Surrogate-model predictions

At the surrogate HSE06 level, the Fe_i-H_i pair in monoclinic HfO2 shows a binding energy (positive if they attract) (Fe_i(+1) + H_i(-1) → Fe_i–H_i(0)) of 0.89 eV.